Machine-learning estimates, not calculations

1. TaIrTe4(001) [Pmn2_1] on a LiO(10-10) [P6_3/mmc] substrate: ML-r²SCAN+rVV10 (remark: this method failed a lab check: work of separation) work of separation W_sep 0.25 J/m²
2. Mo3Si(100) [Pm-3n] on a Ni2Si(001) [Pnma] substrate: ML-r²SCAN+rVV10 work of separation W_sep 4.68 J/m²
3. BaSnO3(100) [Pm-3m] on a Cu2ZnSiTe4(001) [I-42m] substrate: ML-r²SCAN+rVV10 work of separation W_sep 0.98 J/m²
4. TiN(001) on SrO-ended SrTiO3(001) (cubic perovskite structure): ML-r²SCAN+rVV10 (remark: this method failed a lab check: a work of adhesion's change between two substrates) work of separation W_sep 0.79 J/m²
5. RuAl(100) [Pm-3m] on a TaN(100) [Fm-3m] substrate: ML-r²SCAN+rVV10 work of separation W_sep 6.27 J/m²
6. PbI2(0001) [P6_3mc] [4H polytype] on a K2PdCl4(100) [P4/mmm] substrate: ML-r²SCAN+rVV10 work of separation W_sep 0.13 J/m²
7. RuSe2(100) [Pa-3] on a MoTe2(0001) [P6_3/mmc] substrate: ML-r²SCAN+rVV10 work of separation W_sep 0.38 J/m²
8. PbSe(110) [Fm-3m] on a TbNiSb(100) [F-43m] substrate: ML-r²SCAN+rVV10 work of separation W_sep 1.23 J/m²
9. Fm-3m Cu(111) on Pnnm PtGe2(110): ML-r²SCAN+rVV10 work of separation W_sep 2.12 J/m²
10. Al3Sc(111)–ZrO2(101) (tetragonal zirconia type) interface: ML-r²SCAN+rVV10 (remark: this method failed a lab check: a work of adhesion's change between two substrates) work of separation W_sep 1.22 J/m²
11. Fm-3m Th(111) on Immm V3B4(110): ML-r²SCAN+rVV10 work of separation W_sep 3.67 J/m²
12. La2BiO2(101) [I4/mmm] on a BiO2(100) [C2/c] substrate: ML-r²SCAN+rVV10 (remark: this method failed a lab check: work of separation) work of separation W_sep 2 J/m²
13. Sm(0001) [P6_3/mmc] on a NbSb2(20-1) [C2/m] substrate: ML-r²SCAN+rVV10 work of separation W_sep 2.41 J/m²
14. Pm-3m ThTe(110) on Pmmn CuTe(001): ML-r²SCAN+rVV10 work of separation W_sep 1.09 J/m²
15. Ag2GeS3(110) [Cmc2_1] on a Ca3PN(100) [Pm-3m] substrate: ML-r²SCAN+rVV10 work of separation W_sep 1.46 J/m²
16. RbTmS2(0001) [R-3m] on a Si(110) [Fd-3m] substrate: ML-r²SCAN+rVV10 work of separation W_sep 0.29 J/m²